# Output of a DFT surrogate for real and hypothetical materials (not simulated directly)

Calculations on HfNi2Si2 on AlN(10-10) with ML-r²SCAN with HSE06 band edges (remark: this method failed a lab check) yield an electron Schottky barrier of 2.33 eV.